Estimated by a model fitted to DFT

According to surrogate HSE06, the nearest-neighbour pair of Al substituting for Ga and the Cl-on-N substitution in wurtzite GaN has a fixed-charge binding energy (q = 0) of 0.15 eV.
According to ML-HSE06, a nearest-neighbor pair of interstitial Na and Sc on the Al site in wurtzite AlN has a neutral-state association energy of 0.37 eV.
According to estimated HSE06, Y on La's site next to interstitial Fe in hexagonal La2O3 [P-3m1] has a binding energy of the complex formed via Y_La(0) + Fe_i(0) → Y_La–Fe_i(0) of 0.25 eV.
According to ML-estimated HSE06, one As atom in place of a host O atom as a nearest neighbour of Cu at an interstitial site in α-quartz SiO2 has a binding energy (attraction positive) for As_O(0) + Cu_i(+1) → As_O–Cu_i(+1) of 1.27 eV.